Within ML-DFT (r2SCAN), a solid solution of chromium in cobalt at a temperature of 400 K is found to have a Gibbs energy of GB segregation of -0.22 eV.
Within ML-r²SCAN+rVV10, P3121 BeF2(10-11)/I4mm BaSrTi2O6(110) [perovskite (100)] (remark: this method failed a lab check) is found to have a work per unit area to separate the interface into two free surfaces of 1.34 J/m2.
Within ML-r²SCAN+rVV10 with HSE06 band edges, the R-3m Bi2Se3(0001)/Fm-3m CaO(100) heterojunction is found to have a VBO (Bi2Se3 − CaO) of -0.13 eV.
A S antisite on the Ag site (S_Ag) in Ag1 Li1 S33 Si15 Sn1 in No. 5 (at the allowed chemical potentials that minimize its formation energy) was studied in ML-r²SCAN with HSE06 band edges (remark: further charges may be stable), where its defect formation energy at mid-gap equals 1.23 eV.
Within ML-r²SCAN+rVV10 with HSE06 band edges, Se-site N (N_Se) in Ag1 Cu1 Se4 Sn1 Zn1 in No. 82 (at the allowed chemical potentials that minimize its formation energy) (remark: further charges may be stable) is found to have a defect formation energy at mid-gap of 3.17 eV.
The (11-1) surface of Ag8Ga7LuSe8S8 in P1 was studied in ML-DFT (r2SCAN), where its E_surf equals 0.39 J/m2.
Al2 Ba2 H11 K1 in No. 139 was studied in ML-DFT (r2SCAN), where its ΔHf equals -0.42 eV/atom.
Within ML-DFT (r2SCAN), crystalline NbWC2 on amorphous HfO2 (remark: a learned potential made the glass) is found to have an unrelaxed interfacial separation energy per unit area of 1.55 J/m2.
Si20Se71S9 glass was studied in ML-r²SCAN with HSE06's shift (remark: a learned potential made the glass; this method failed a lab check), where its estimated optical gap E_opt from Tauc extrapolation equals 1.81 eV.
Within ML-DFT (r2SCAN), an amorphous SiO2/HfO2 gate stack with 50% Lu–50% Sr oxide dipole layer (remark: a learned potential made the glass; this method failed a lab check; the HfO2 is largely crystalline) is found to have a Vt shift of -0.751 V.
Ba7 Cu8 K8 O15 in No. 123 (300 K) was studied in ML-r²SCAN+U, where its lattice thermal conductivity κ_pure of isotopically pure material equals 1.24 W/m-K.
Within ML-r²SCAN+rVV10, Pnma Ca3AsN(110)/P63/mmc InSe(0001) (remark: this method failed a lab check) is found to have a work per unit area to separate the interface into two free surfaces of 0.51 J/m2.
Within ML-DFT (r2SCAN), Ir2 O7 Sn1 in No. 20 is found to have an electron-phonon resistivity at 300 K of 56 μΩ·cm.
43.3Al2O3-23.3La2O3-33.3SiO2 glass (mol%) was studied in ML-r²SCAN with HSE06's shift (remark: a learned potential made the glass; this method failed a lab check), where its estimated optical gap E_opt from Tauc extrapolation equals 6.29 eV.
Ba2 N12 Sr4 Ti3 Zr3 in No. 2 was studied in ML-hybrid DFT (HSE06), where its high-frequency relative permittivity equals 6.01.
SbSi3 on ZrO2 was studied in ML-DFT (r2SCAN) (remark: a learned potential made the glass), where its unrelaxed interfacial separation energy per unit area equals 1.41 J/m2.